crystal  space group  functional  n
monoclinic NaCrW$_2$O$_8$  P2/c  ML-HSE06  2.06
monoclinic K$_2$Er$_2$B$_2$TeO$_{10}$  P2$_1$/c  ML-HSE06  1.74
rhombohedral SrThN$_2$  R$\bar{3}$m  ML-r2SCANh, of the electrons alone, at long wavelengths  2.54
Zn3Ti2O7  Cmc21  ML-HSE06  2.26
triclinic Zn$_3$V$_2$O$_8$ (zinc orthovanadate)  P$\bar{1}$  ML-HSE06  1.97
HgInAlTe3S  P1  ML-HSE06  2.78
monoclinic Rb$_2$Co$_3$V$_2$O$_8$(OH)$_2$  C2/m  ML-HSE06  1.85
orthorhombic CaAlO(InO$_3$)  Pccn  ML-r2SCAN  1.85
orthorhombic ScHfPS$_2$  Amm2  ML-r2SCAN  3.22
MgTi4O8  P1  ML-r2SCAN+U and HSE06  2.25
monoclinic Sr$_2$Co(SH)$_6$  P2$_1$/c  ML-r2SCAN+U and HSE06  1.96
orthorhombic BaSrMgSb$_2$  Cmc2$_1$  ML-r2SCAN and r2SCAN+rVV10  2.94